Within ML-r²SCAN, HfSiSe (P-3m1, trigonal) is found to have a phonon-limited resistivity at 300 K of 27.8 μΩ cm.
Within ML-PBEsol, Au2ZrTe2 (I4/mmm) is found to have a phonon-limited resistivity at 300 K of 51 μΩ cm.